{"compound": "Ti3C", "space_group": "P-6m2, #187", "method": "ML-r²SCAN+rVV10, quasi-harmonic to first order", "mean linear thermal expansion at 300 K by r2SCAN [10⁻⁶/K]": 6.3}
{"compound": "Li2AgGa2", "space_group": "R-3m, #166", "method": "ML-r²SCAN, quasi-harmonic to first order", "mean linear thermal expansion at 300 K by r2SCAN [10⁻⁶/K]": 27.0}
{"compound": "Sn5Te6As5S4", "space_group": "P21/c", "method": "ML-r²SCAN+rVV10", "mean linear thermal expansion at 300 K [ppm/K]": 16.0}
{"compound": "FePd3", "space_group": "Pm-3m, #221", "method": "ML-r2SCAN", "mean linear thermal expansion at 300 K [ppm/K]": 13.0}
{"compound": "Co7Pd2", "space_group": "Pm, #6", "method": "ML-r²SCAN, quasi-harmonic to first order", "mean linear thermal expansion at 300 K by r2SCAN [10⁻⁶/K]": 13.1}
{"compound": "La3Ni2Bi9O22", "space_group": "P1, #1", "method": "ML-r²SCAN+U", "mean linear thermal expansion at 300 K [ppm/K]": 8.6}
{"compound": "AlSi18As6", "space_group": "P-31m, #162", "method": "ML-r²SCAN, quasi-harmonic to first order", "mean linear thermal expansion at 300 K by r2SCAN [10⁻⁶/K]": 6.9}
{"compound": "LaInO3", "space_group": "Pnma, #62", "method": "ML-r²SCAN, quasi-harmonic to first order", "mean linear thermal expansion at 300 K by r2SCAN [10⁻⁶/K]": 7.9}